Approximate values from a learned model for known or invented materials (not simulated directly).

[ML-r2SCAN] AlB₃₁N₃₂ (P4̄3m), (100) surface, from the bulk band edges: ionization potential (IP) = 6.5 eV
[ML-HSE06] ordered Mg₀.₅Hg₀.₅CoTe₂ (I4̄2m), (001) surface, from the bulk band edges: ionization potential (IP) = 6.0 eV
[ML-HSE06] Cu₄P₃S₄ (P1̄), (011) surface, from the bulk band edges: ionization potential (IP) = 5.7 eV
[ML-r2SCAN+rVV10] AgZn₂AlS₄ (I4̄2m), (101) surface, from the bulk band edges: ionization potential (IP) = 6.2 eV
[ML-r2SCAN] ordered Mg₀.₇₅Cd₀.₂₅O (Pmn2₁), (120) surface, from the bulk band edges: ionization potential (IP) = 6.0 eV
[ML-r2SCAN+U+rVV10] MoF5 (Pbcm), (010) surface, from the bulk band edges: ionization potential (IP) = 8.1 eV
[ML-HSE06] NaBa₂Cu₃S₅ (C2/m), (112) surface, from the bulk band edges: ionization potential (IP) = 4.8 eV
[ML-r2SCAN+U] BaScO(PO4) (P21/c), (10-1) surface, from the bulk band edges: ionization potential (IP) = 6.5 eV